Machine-learning estimates, not calculations

ML-estimated r2SCAN predicts that La migration by the interstitial mechanism in ZrO2 [P42/nmc] (tetragonal, charge +3) has a hopping barrier for long-range diffusion of 2.24 eV. ML-predicted r2SCAN gives the 0 state of Cd_int in YF3 (orthorhombic) a rate-limiting migration barrier of 0.58 eV. estimated HSE06 predicts that the Cu_Sn-Si_Sn complex in tetragonal rutile SnO2 has an association energy for Cu_Sn(-2) + Si_Sn(0) → Cu_Sn–Si_Sn(-2) of 0.62 eV. estimated HSE06 gives an interstitial Cr atom and substitutional Na on the Cu site on neighbouring sites in cuprite Cu2O a binding energy, neutral complex from neutral partners of 0.14 eV. ML-estimated HSE06 predicts that Ge on B's site next to Ge on B's site in h-BN [P63/mmc] (remark: shallow levels aren't counted) has a E(+2/0) − E_VBM of 2.26 eV. surrogate HSE06 predicts that the Cd_Ga-Se_As complex in zinc-blende GaAs has a binding energy (positive if they attract) (Cd_Ga(-1) + Se_As(+1) → Cd_Ga–Se_As(0)) of 0.56 eV. estimated HSE06 gives Si_int^0 in zinc-blende GaP a kinetic barrier to long-range diffusion of 0.78 eV. surrogate HSE06 predicts that Te on As's site next to interstitial As in zinc-blende BAs has a Fermi-level-dependent binding energy at mid-gap of 0.6 eV. estimated HSE06 gives a complex of an I_O substitution and a copper atom at an interstitial site in rutile TiO2 (remark: shallow levels aren't counted) a ε(+6/+5) referenced to the valence band edge of 0.31 eV. estimated r2SCAN predicts that Fe_i [+1] in rhombohedral LaAlO3 has a diffusion barrier of 1.13 eV. ML-HSE06 predicts that the Mn_Ge-C_i complex in rutile GeO2 [P42/mnm] has an energy lowering upon pairing, Mn_Ge(0) + C_i(+1) → Mn_Ge–C_i(+1) of 1.37 eV. surrogate HSE06 gives a complex of substitutional O on the N sublattice and substitutional Y on the Al sublattice in wurtzite AlN a binding energy for E_F pinned at mid-gap of 0.54 eV. estimated r2SCAN predicts that Mn_i carrying total charge 0 in rock-salt MgO has a migration barrier of 0.24 eV. surrogate HSE06 predicts that the nearest-neighbour configuration of one Ta atom in place of a host Ga atom and Ge on the Ga sublattice in β-Ga2O3 [C2/m] (remark: shallow levels aren't counted) has a ε(+3/+2) referenced to the valence band edge of 3.01 eV. ML-HSE06 gives Re on Hf's site next to interstitial H in m-HfO2 (remark: shallow levels aren't counted) a +2/+1 ionization level above the VBM of 3.44 eV. ML-HSE06 predicts that the nearest-neighbour configuration of W occupying one Ga site and substitutional Si on the Ga site in zinc-blende GaSb has an energy released by the reaction Si_Ga(+1) + W_Ga(+1) → Si_Ga–W_Ga(+2) of -0.17 eV. surrogate HSE06 gives a complex of Ag in place of one Ti atom and Se replacing an O atom in tetragonal SrTiO3 [I4/mcm] a fixed-charge binding energy (q = +5) of 1.6 eV. surrogate HSE06 predicts that the nearest-neighbour configuration of the Cd-on-W substitution and Ga at a site normally held by W in 2H-WS2 [P63/mmc] has a binding energy (positive if they attract) (Cd_W(0) + Ga_W(-1) → Cd_W–Ga_W(-1)) of 0.53 eV. ML-predicted HSE06 predicts that Al on Hf's site next to Al on Si's site in zircon-type HfSiO4 has a binding energy (positive if they attract) (Al_Hf(0) + Al_Si(-1) → Al_Hf–Al_Si(-1)) of 0.47 eV. estimated HSE06 predicts that W at a site normally held by La as a nearest neighbour of Si at a site normally held by O in A-La2O3 has a binding energy (attraction positive) for Si_O(-2) + W_La(-1) → Si_O–W_La(-3) of 1.89 eV. estimated HSE06 gives a nearest-neighbor pair of a Na interstitial and Al substituting for Si in silicon a binding energy (positive if they attract) (between neutral defects) of 1.71 eV. ML-estimated HSE06 gives the Sc_Sn substitutional defect in the first coordination shell of one Zr atom in place of a host Sn atom in α-SnO (remark: shallow levels aren't counted) a ε(+1/-1) − E_V of 0.28 eV. ML-estimated HSE06 gives interstitial Mn carrying total charge 0 in orthorhombic Si2N2O a migration barrier of 0.44 eV. estimated HSE06 gives a complex of Te substituting for Si and an interstitial Cl atom at nearest-neighbour separation in 4H-SiC (remark: shallow levels aren't counted) a +1/-1 thermodynamic level (from VBM) of 2.62 eV.